## SrH2Te2O8 in P2_1/c
ML-r2SCAN results
electron polaron binding energy: 146 meV

## Se10H12N2O11S2U in P-1
ML-r2SCAN+rVV10 shifted to the HSE06 gap results
estimated onset–gap separation (E_onset − E_gap): 0.112 eV